{"formula": "BaY2ZrSc2Se9", "sg": "Pnma", "xc": "ML-HSE06 hybrid DFT", "estimated band gap Eg [eV]": 1.7}
{"formula": "Mg2MnMoN4", "sg": "Pmn21", "xc": "ML-HSE06 hybrid DFT", "estimated band gap Eg [eV]": 2.9}
{"formula": "BeClSnF6", "sg": "#1", "xc": "ML-HSE06 hybrid DFT", "estimated band gap Eg [eV]": 3.4}
{"formula": "Ba3Gd2O5Br2", "sg": "#139", "xc": "ML-HSE06 hybrid DFT", "estimated band gap Eg [eV]": 4.8}
{"formula": "LiNiScF6", "sg": "#102", "xc": "ML-GW (G0W0 from r²SCAN)", "estimated band gap Eg [eV]": 7.9}
{"formula": "ScIn2Sb5O12", "sg": "#2", "xc": "ML-GW (G0W0 from HSE06)", "estimated band gap Eg [eV]": 4.5}
{"formula": "ordered CsYMg0.5Cd0.5Se3", "sg": "#63", "xc": "ML-HSE06 hybrid DFT", "estimated band gap Eg [eV]": 3.0}
{"formula": "C10H12N2O2", "sg": "#4", "xc": "ML-HSE06 hybrid DFT", "estimated band gap Eg [eV]": 4.3}
{"formula": "Ca3OS2", "sg": "#15", "xc": "ML-HSE06 hybrid DFT", "estimated band gap Eg [eV]": 4.0}
{"formula": "C3H4N4O2", "sg": "#14", "xc": "ML-HSE06 hybrid DFT", "estimated band gap Eg [eV]": 4.7}
{"formula": "Ba4Ti3F20", "sg": "#58", "xc": "ML-HSE06 hybrid DFT", "estimated band gap Eg [eV]": 6.2}
{"formula": "Tl(SeO4)F", "sg": "#2", "xc": "ML-HSE06 hybrid DFT", "estimated band gap Eg [eV]": 3.2}
{"formula": "K2Cu3SnF12", "sg": "#14", "xc": "ML-HSE06 hybrid DFT", "estimated band gap Eg [eV]": 4.8}
{"formula": "LiErTe2", "sg": "#113", "xc": "ML-HSE06 hybrid DFT", "remark": "4f levels left out", "estimated band gap Eg [eV]": 1.7}
{"formula": "BeSiTeO6", "sg": "P312", "xc": "ML-DD-RSH-CAM with spin-orbit coupling", "estimated band gap Eg [eV]": 6.5}
{"formula": "NaFe2F8", "sg": "#12", "xc": "ML-HSE06 hybrid DFT", "estimated band gap Eg [eV]": 0.2}